At the ML model of the study of adsorption in HSE06+D4 (starting from r2SCAN+rVV10's structures) level, the (110) face of B2 ZrZn shows an adsorption energy of CO by HSE06+D4 of -2.93 eV.